Estimates from a network trained on simulations for known or invented materials (not simulated directly):

ML-r2SCAN run on Tl solute in hcp Co at 850 K finished: segregation free energy at grain boundaries (ΔF_seg) = -0.81 eV
ML-r2SCAN run on cadmium in copper at 500 K finished: segregation free energy at grain boundaries (ΔF_seg) = -0.51 eV
ML-r2SCAN run on potassium in palladium at 400 K finished: segregation free energy at grain boundaries (ΔF_seg) = -1.03 eV
ML-r2SCAN run on molybdenum in nickel at 900 K finished: segregation free energy at grain boundaries (ΔF_seg) = -0.28 eV
ML-r2SCAN run on thallium in copper at 550 K finished: segregation free energy at grain boundaries (ΔF_seg) = -0.75 eV
ML-r2SCAN run on Ta in Ti at 650 K finished: segregation free energy at grain boundaries (ΔF_seg) = -0.21 eV
ML-r2SCAN run on technetium in copper at 550 K finished: segregation free energy at grain boundaries (ΔF_seg) = -0.30 eV
ML-r2SCAN run on lithium in titanium at 600 K finished: segregation free energy at grain boundaries (ΔF_seg) = -0.16 eV